To the reader: each result here is what a machine-learned model estimates the named functional would give, not a calculation or measurement. Some random noise has been added.

Question: For Cd at a site normally held by Ga next to one Cr atom in place of a host Ga atom in Ga2O3 (remark: all defects neutral), what is the defect-defect binding energy in ML-predicted HSE06? Answer: 2.0 eV.
ML-predicted HSE06 puts the binding energy (separated minus paired, all defects neutral) for SnO with one Zr atom in an interstitial position sitting right next to the Fe_Sn substitutional defect at about 1.30 eV.
For reference, the ML-predicted HSE06 neutral complex binding energy for Ag on the Si sublattice and Sr substituting for Si on neighbouring sites in SiGe (F-43m) is 0.8 eV.
The ML-predicted r2SCAN value of the work of separation for a layer of V(110) on a substrate of X1 oxyorthosilicate-type La2SiO5(-101) with F at a dose of 5.5e14 cm^-2 sandwiched between them (remark: not checked against measurements) is 1.0 J/m2.
Checked the ML-predicted HSE06 pair dissociation energy (energy needed to split the neutral pair into isolated neutral defects) for a pair of adjacent defects in Al2O3 (C2/m) comprising a single Zr interstitial and La on the Al sublattice and got 0.2 eV.
This section concerns the Cl_i defect sitting between the Rh2Si (Co2Si type) film and the Si(111) surface (remark: an idealized interface), whose segregation energy (energy change on moving the dopant from inside the semiconductor to its most stable interface site) in ML-predicted r2SCAN is about -1.9 eV.
According to ML-predicted r2SCAN, the work of adhesion (energy per area to part the interface into relaxed surfaces, leaving the impurity where the energy is lower) for a film of Ru(0001) on LiTaO3(10-10) (lithium niobate structure) with 0.67 ML of C at the interface (remark: not checked against measurements) equals about 0.8 J/m2.
With the ML-predicted HSE06 functional, the interstitial trapping energy for the complex formed when a single Au interstitial joins the vacancy-centred Mg2V cluster in germanium (remark: all defects neutral) works out to 3.34 eV.
Property: work of separation (relaxed, with the impurity staying on whichever surface gives the lower energy); system: Pt(111)/O-ended PtCoO2(0001) (delafossite structure) with Cl at a coverage of 0.14 ML between film and substrate (remark: this method has passed no lab check, and failed one on pairs that react); ML-predicted r2SCAN+rVV10 value: 1.01 J/m².
Evaluating the bulk-to-interface segregation energy for the Ru_i defect at the buried interface of Ir2Si-covered Ge(110) (remark: an idealized interface) with ML-predicted r2SCAN gives about -3.3 eV.
With ML-predicted r2SCAN, the impurity-modified work of separation for In(101) on NiSi(011) (MnP structure) with a sheet density of 6.0e14 B atoms per cm² where the two meet (remark: not checked against measurements) is about 1.13 J/m².
The short answer is that the ML-predicted HSE06 binding energy (energy released when two neutral defects form a neutral pair) for Sb on the Al sublattice and the Si_O substitutional defect in adjacent positions in the α-Al2O3 lattice is 5.0 eV.
Going by ML-predicted HSE06, the binding energy (energy released when two neutral defects form a neutral pair) for a complex of an extra Fe atom between lattice sites and an interstitial Zr atom at nearest-neighbour separation in HfSiO4 (I41/amd) should be about 0.5 eV.
If you need the work of separation (relaxed separated slabs minus the joined interface, per unit area, with the impurity on its preferred side) for Ga2O3(11-20) (corundum structure) coated with Ir(001), with O impurities at 1.2e15 cm⁻² at the boundary (remark: not checked against measurements), ML-predicted r2SCAN gives 0.4 J/m².
According to ML-predicted HSE06, the binding energy for Br on the Si sublattice and the C-on-Si substitution in adjacent positions in the SiGe lattice (remark: all defects neutral) equals 0.7 eV.
